Estimated by a model fitted to DFT

When Nb₃Ge (110) (Pm3̄n) on ZrB₂ (101̄1) (P6/mmm) is calculated with estimated r2SCAN+rVV10, the work per unit area to separate the interface into two free surfaces is 4.09 J m⁻². When Pm-3n Nb3Au(100) on Cmcm CaAg(001) is calculated with estimated r2SCAN+rVV10, the work per unit area to separate the interface into two free surfaces is 2.28 J m⁻². When AlAs (110) (F4̄3m) on Nb₂Se₉ (001) (P1̄) is calculated with estimated r2SCAN+rVV10, the work per unit area to separate the interface into two free surfaces is 0.44 J m⁻². When As₂Se₃ (010) (P2₁/c) on RbBr (110) (Fm3̄m) is calculated with estimated r2SCAN+rVV10, the work per unit area to separate the interface into two free surfaces is 0.23 J m⁻². When SrMg₂N₂ (0001) (P3̄m1) on PbF₂ (111) (Fm3̄m) is calculated with estimated r2SCAN+rVV10, the work per unit area to separate the interface into two free surfaces is 0.86 J m⁻². When Na (111) (Im3̄m) on Co₂FeAl (111) (Fm3̄m) is calculated with estimated r2SCAN+rVV10, the work per unit area to separate the interface into two free surfaces is 1.58 J m⁻². We ran estimated r2SCAN+rVV10 on P63/mmc Ta4AlC3(0001) on Fm-3m CaTe(100) (remark: this method failed a lab check: work of separation) and found that its work per unit area to separate the interface into two free surfaces is 1.31 J m⁻². We ran estimated r2SCAN+rVV10 on Ba₂HfS₄ (001) (I4/mmm) on Sr₂SnS₄ (010) (Ama2) and found that its work per unit area to separate the interface into two free surfaces is 0.46 J m⁻². We ran estimated r2SCAN+rVV10 on Ta₂N (0001) (P3̄1m) on ZrMo₂ (111) (Fd3̄m) and found that its work per unit area to separate the interface into two free surfaces is 6.7 J m⁻². We ran estimated r2SCAN+rVV10 on SnO₂ (100) (P4₂/mnm) on AgCu₂PS₄ (110) (Pmn2₁) and found that its work per unit area to separate the interface into two free surfaces is 0.41 J m⁻². We ran estimated r2SCAN+rVV10 on Cr₅B₃ (001) (I4/mcm) on SrWO₄ (001) (I4₁/a) (remark: this method failed a lab check: work of separation) and found that its work per unit area to separate the interface into two free surfaces is 2.16 J m⁻². We ran estimated r2SCAN+rVV10 on PtTe (0001) (R3̄m) on SrTl (100) (Pm3̄m) and found that its work per unit area to separate the interface into two free surfaces is 1.6 J m⁻². When P63/mmc ZrNi3(0001) on P63/mmc LiO(0001) is calculated with estimated r2SCAN+rVV10 (remark: this method failed a lab check: work of separation), the work per unit area to separate the interface into two free surfaces is 1.41 J m⁻². We ran estimated r2SCAN+rVV10 on ZrPtGe (100) (Pnma) on Nb₂GaC (0001) (P6₃/mmc) and found that its work per unit area to separate the interface into two free surfaces is 4.06 J m⁻². We ran estimated r2SCAN+rVV10 on TiSb₂ (110) (I4/mcm) on Hf₃Ge₂ (110) (P4/mbm) and found that its work per unit area to separate the interface into two free surfaces is 2.79 J m⁻². We ran estimated r2SCAN+rVV10 on TiN (100) (Fm3̄m) on MnPd (101) (P4/mmm) and found that its work per unit area to separate the interface into two free surfaces is 1.83 J m⁻².